Machine-learning estimates for known or invented materials (not first-principles results)

Crystal, Space group, System, Functional, Median mean free path Λ of thermal energy carriers [nm]
HfFeIrGa, F-43m, at 300 K, ML-DFT (r2SCAN), 35.6
rhombohedral SmF3, "R-3c, No. 167", at T = 300 K, ML-DFT (r2SCAN), 8.6
cubic PdSi23, "Pm-3n, No. 223", at T = 300 K, ML-DFT (r2SCAN), 30.8
cubic Al2HgS4, "Fd-3m, No. 227", at T = 300 K, ML-DFT (r2SCAN), 14.0
orthorhombic HgSrSiS4, "Ama2, No. 40", at T = 300 K, ML-r2SCAN+rVV10, 17.8
monoclinic ordered LiTa0.5Nb0.5Bi2O6, "P2_1/c, No. 14", at T = 300 K, ML-DFT (r2SCAN), 7.4
tetragonal Sc4YSm3O12, "P4/mnc, No. 128", at T = 300 K, ML-DFT (r2SCAN), 32.6
tetragonal Ga2In3Ti4Sc3O20, "P-4m2, No. 115", at T = 300 K, ML-r2SCAN+U, 29.6
Sr2HgMoO6, P21/c, at 300 K, ML-DFT (r2SCAN), 7.6
trigonal Y2O2Se, "P-3m1, No. 164", at T = 300 K, ML-DFT (r2SCAN), 40
rhombohedral CaTe6O13, "R-3, No. 148", at T = 300 K, ML-DFT (r2SCAN), 21.9
In7P10, R32, at 300 K, ML-r2SCAN+rVV10, 121